Surrogate-model predictions

Formula  Theory  Remark  Work of separation [J/m²]
ScPt₃(111) on LaInO₃(110)  ML-predicted r2SCAN+rVV10  this method failed a lab check: work of separation  2.22
WTe₂(001) on V₃B₂(100)  ML-predicted r2SCAN+rVV10  -  1.58
Hf₅Ge₃(10-10) on V₃Si(110)  ML-predicted r2SCAN+rVV10  -  4.27
Fm-3m Ir(111) on Fm-3m LaMg3(111)  ML-predicted r2SCAN+rVV10  -  4.15
interface between Be(0001) and RuB₂(110) (ruthenium diboride structure)  ML-predicted r2SCAN+rVV10  this method has passed no lab check, and failed one on pairs that react  3.89
interface between Ir(111) and SrMoO₄(112) (scheelite structure)  ML-predicted r2SCAN+rVV10  this method failed a lab check: a work of adhesion's change between two substrates  0.82
Zr₃Te(110) on SiGe(110)  ML-predicted r2SCAN+rVV10  this method failed a lab check: work of separation  4.04
ScSe(100) on RbCl(110)  ML-predicted r2SCAN+rVV10  this method failed a lab check: work of separation  0.29
Bi₂O₂S(110) on BaSnF₆(11-20)  ML-predicted r2SCAN+rVV10  -  0.33
I4/mmm Pt2Si(112) on Fm-3m SnF3(111)  ML-predicted r2SCAN+rVV10  this method failed a lab check: work of separation  0.7
LiH(100) on LaSF(001)  ML-predicted r2SCAN+rVV10  -  0.33
Rh(111) on Zr₅Te₆(10-10)  ML-predicted r2SCAN+rVV10  -  2.92